ML-r2SCAN predicts that W15ZnSi24 (space group P3m1, trigonal) has an estimated band gap of 0.0 eV.